Estimates from a network trained on simulations for possibly hypothetical materials:

Compound	Space group	Theory	Result
Bi₂C₂O₇	P2₁/c, #14	ML-r2SCAN	electronic permittivity 4.26
Sr₂TlAgF₁₀	R3̄m, #166	ML-HSE06	electronic permittivity 2.85
RbAgHfS₃	P2₁/m, #11	ML-r2SCAN	electronic permittivity 5.60
Sr₃Ca₂Sc₄WO₁₄	Pbcn, #60	ML-HSE06, on the structure from r²SCAN	electronic permittivity in HSE06 3.95